Estimated by a model fitted to DFT

Within ML-estimated HSE06, a complex of a boron atom occupying an indium site and a sodium interstitial in c-In2O3 is found to have a complex binding energy, B_In(0) + Na_i(+1) → B_In–Na_i(+1) of 0.55 eV. Within estimated HSE06, a complex of a C atom occupying a N site and Nb on the Al site in wurtzite AlN (P63mc) is found to have an energy gain upon C_N(0) + Nb_Al(+2) → C_N–Nb_Al(+2) of 0.39 eV. The 1NN complex of Be at a site normally held by Al with the N-on-O substitution in α-Al2O3 was studied in estimated HSE06, where its energy lowering upon pairing, Be_Al(-1) + N_O(-1) → Be_Al–N_O(-2) equals -0.74 eV. Within surrogate HSE06, a Na_i interstitial beside interstitial Be in 4H-SiC (P63mc) is found to have a stabilization energy of the pair in Be_i(+2) + Na_i(+1) → Be_i–Na_i(+3) of -0.71 eV.